Approximate values from a learned model for possibly hypothetical materials (not simulated directly):

We ran ML-r2SCAN on the (10-11) surface of Hf5Si8GeN5 (P6/mmm) and found that its E_vac − E_F is 4.2 eV.